Machine-learning estimates, not calculations

wurtzite GaN, arsenic on the gallium site paired with substitutional tin on the gallium sublattice by estimated HSE06 (remark: shallow levels aren't counted) -> ε(+3/+1) measured down from the conduction band edge 1.23 eV
o-HfO2 (space group Pca21), As-on-O substitution in the first coordination shell of Al occupying one Hf site by surrogate HSE06 -> binding energy for E_F pinned at the conduction band's bottom 0.51 eV
3C-SiC (space group F-43m), C on Si's site next to Ga on C's site by ML-predicted HSE06 -> binding energy for C_Si(0) + Ga_C(+1) → C_Si–Ga_C(+1) 2.03 eV
theta-Al2O3, vanadium interstitial defect neighboring a Cu interstitial defect by ML-HSE06 (remark: shallow levels aren't counted) -> (2+/+) CTL above the VBM 4.48 eV